Estimates for ideal, clean interfaces

- Mo3Ge(100) grown on Cr2O3(10-11): ML-estimated r2SCAN+rVV10 (remark: this method failed a lab check: work of separation) separation work 3.02 J/m^2
- PdSi(101) grown on Cs2Se3(110): ML-estimated r2SCAN+rVV10 (remark: this method failed a lab check: work of separation) separation work 0.82 J/m^2
- Nb5Se4(110) grown on Sn(110): ML-estimated r2SCAN+rVV10 separation work 0.88 J/m^2
- Fm-3m InTe(111) on Pnma K2SO4(100): ML-estimated r2SCAN+rVV10 (remark: this method failed a lab check: work of separation) separation work 0.2 J/m^2
- bcc W(100) grown on PtS(101): ML-estimated r2SCAN+rVV10 (remark: this method failed a lab check: work of separation) separation work 3.9 J/m^2
- IrGe4(10-11) grown on PtCoO2(11-20): ML-estimated r2SCAN+rVV10 separation work 2.37 J/m^2
- VFeSb(110) grown on Ca3WO6(10-1): ML-estimated r2SCAN+rVV10 separation work 2.02 J/m^2
- Zr3Al3C5(0001) grown on Pt(110): ML-estimated r2SCAN+rVV10 separation work 4.64 J/m^2
- ZnTe(100) grown on InGaSb2(001) [zincblende (100)]: ML-estimated r2SCAN+rVV10 separation work 0.82 J/m^2
- CaF2(110) grown on SnTe(110): ML-estimated r2SCAN+rVV10 separation work 0.34 J/m^2
- HoTe(100) grown on SnO2(100): ML-estimated r2SCAN+rVV10 (remark: this method failed a lab check: work of separation) separation work 1.85 J/m^2
- InP(110) grown on AlO2H(100): ML-estimated r2SCAN+rVV10 separation work 0.6 J/m^2